Estimated by a model fitted to DFT

Formula, Method, Remark, Work of separation [J/m²]
Mg(0001) on CaTiO3(001) (orthorhombic perovskite structure), ML-predicted r²SCAN+rVV10, this method failed a lab check: a work of adhesion's change between two substrates, 0.9
film of CdS (100) [F-43m] on OsP₂ (101) [Pnnm], ML-predicted r²SCAN+rVV10, -, 1.59
film of Te₂SO₇ (010) [Pmn2₁] on PbTe (100) [Fm-3m], ML-predicted r²SCAN+rVV10, -, 0.19
film of Hf₃Si₂ (110) [P4/mbm] on ZrTe (10-10) [P-6m2], ML-predicted r²SCAN+rVV10, -, 2.1
film of LaCuO₃ (01-12) [R-3c] on TiSi₂ (010) [Cmcm], ML-predicted r²SCAN+rVV10, -, 5.71
Cmcm Fe3Al2Si4(010) on F-43m LiAlSi(110), ML-predicted r²SCAN+rVV10, this method failed a lab check: work of separation, 2.02
P4/mmm BaNb4O6(100) on Fm-3m ScSb(100), ML-predicted r²SCAN+rVV10, -, 2.41
P6/mmm AlB2(0001) on Fm-3m CaS(100), ML-predicted r²SCAN+rVV10, this method failed a lab check: work of separation, 0.58
P6/mmm TiB2(10-11) on Pm-3m BaMoO3(100), ML-predicted r²SCAN+rVV10, -, 2.87
P4/mmm FePd(101) on Im-3m W(111), ML-predicted r²SCAN+rVV10, -, 4.47
film of CoSi₂ (110) [Fm-3m] on Lu (0001) [P6₃/mmc], ML-predicted r²SCAN+rVV10, -, 4.16
film of CoGa (111) [Pm-3m] on CuAl (001) [C2/m], ML-predicted r²SCAN+rVV10, -, 3.79